AlAsSb (Sb fraction 0.8125)/In$_{0.375}$Al$_{0.3125}$Ga$_{0.3125}$As interface on InAs$_{0.375}$P$_{0.625}$(001) by ML-HSE06 with spin–orbit coupling (remark: this method failed a lab check) -> hole barrier from the first layer into the second 0.28 eV